* CsYS2 (R-3m): ML-r2SCAN and r2SCAN+rVV10 birefringence δ 0.119
* MgGe(BO3)2 (R-3): ML-hybrid DFT (HSE06) birefringence δ 0.120
* K4PbBr6 (R-3c): ML-hybrid DFT (HSE06) birefringence δ 0.015
* C10H24CdCl2N4S2 (P-1): ML-r2SCAN and r2SCAN+rVV10 birefringence δ 0.138
* Mg3P2 (Ia-3): ML-hybrid DFT (HSE06) birefringence δ 0.000
* Ba4Ca4HfZrO12 (P-1): ML-hybrid DFT (HSE06) birefringence δ 0.016
* BaSr16Ca7F48 (Pm): ML-hybrid DFT (HSE06) birefringence δ 0.004
* Mg3Ge2P4 (P21/c): ML-DFT (r2SCAN) birefringence δ 0.188
* Be3PN (I41/acd): ML-DFT (r2SCAN) birefringence δ 0.028
* SrCaCr2N2O8 (P-1): ML-hybrid DFT (HSE06) birefringence δ 0.157
* Y3CaGaS7 (P63): ML-DFT (r2SCAN) birefringence δ 0.020
* Ca3MgSe4 (P-43m): ML-r2SCAN, of the electrons alone, at long wavelengths birefringence δ 0.000
* FrF5 (P1): ML-r2SCAN and HSE06 birefringence δ 0.404
* GaF3 (P-3c1): ML-r2SCAN0, of the electrons alone, at long wavelengths birefringence δ 0.006
* NiCoP4O12 (P1): ML-r2SCAN+U and HSE06 birefringence δ 0.022
* MgMo2O4 (Cm): ML-r2SCAN+U and HSE06 birefringence δ 0.212
* Nd4ScTa2BiO14 (C2/c): ML-hybrid DFT (HSE06) birefringence δ 0.042
* ThHfZr4Ge2O16 (P2): ML-DFT (r2SCAN) birefringence δ 0.063
* NaZnSiO3(OH) (P212121): ML-hybrid DFT (HSE06) birefringence δ 0.022
* Lu15ScO16Se8 (Cm): ML-hybrid DFT (HSE06) birefringence δ 0.106
* Be2TeS (P-4m2): ML-DFT (r2SCAN) birefringence δ 0.015
* VCoF5 (C2/c): ML-r2SCAN+U and HSE06 birefringence δ 0.038
* Cu3TaTe2Se2 (Cmm2): ML-r2SCAN and r2SCAN+rVV10 birefringence δ 0.108
* K4Rb2Hg2I5Br5 (C2): ML-r2SCAN, of the electrons alone, at long wavelengths birefringence δ 0.103